However they are worded, all statements below give machine-learned estimates of the named method's results, not calculations or measurements. Some random noise has been added.

Question: For an interstitial ruthenium atom where ZrSi₂ (C49) meets Ge (111) (remark: an idealized interface), what is the segregation energy in surrogate r²SCAN? Answer: -2.3 eV.
Based on surrogate r²SCAN, the interfacial work of separation for ZrO₂ (111) (baddeleyite type) covered first with magnesium at 5.1 atoms per nm² and then with Pd (111) (remark: not checked against measurements) is estimated at about 1.2 J m⁻².
For nitrogen on a host lattice site where Os meets Ge (001) (remark: an idealized interface), the interface segregation energy expected from surrogate r²SCAN is -1.9 eV.
Surrogate r2SCAN+rVV10 | Bi (0001) deposited over 7.3 fluorine atoms per square nanometre on fluorite-structured NiSi₂ (110) (remark: this method has passed no lab check, and failed one on pairs that react) | relaxed separation work (lower of the values for leaving the impurity on the film or on the substrate) | 0.6 J m⁻²
Property: segregation energy per dopant atom; system: a single aluminum atom replacing Si placed at the HfN (rock salt)-on-Si (001) interface (remark: an idealized interface); surrogate r²SCAN value: about -1.2 eV.
Method: surrogate HSE; property: sequential binding energy (energy with which the preformed neutral cluster holds one further neutral interstitial); structure: the vacancy-centred NV cluster in diamond cubic Si with a single aluminum interstitial attached; value: 5.5 eV.
Applied to titanium in an interstitial position paired with scandium in an interstitial position in β-Si3N4 (P6_3/m), surrogate HSE gives the Eb for neutral pair from neutral constituents (positive if bound) as 0.94 eV.
For the In_Ga–Na_i pair in GaAs, the surrogate HSE complex binding energy (neutral pair from neutral constituents, positive means attraction) is 0.28 eV.
